Crystal	Symmetry	Case	Method	Remark	Result
OsSi4As4	P1	As vacancy	ML-DD-RSH-CAM	further charges may be stable	(0/−) thermodynamic transition level above the valence band edge 0.9 eV
Mg2Pt9Sb	P4/mmm	Mg and Sb on each other's sites, charge: 0	ML-DFT (r2SCAN)	-	formation energy of a close antisite pair -0.1 eV
Bi3In on amorphous HfSiO4	-	-	ML-DFT (r2SCAN)	a learned potential made the glass; this method failed a lab check	effective metal work function 4.3 eV
LaZn2NbN4	I-42m	-	ML-DFT (r2SCAN)	-	directionally averaged lattice thermal conductivity κl at 300 K for a monoisotopic composition (Peierls–Boltzmann equation, r2SCAN) 7 W/(m·K)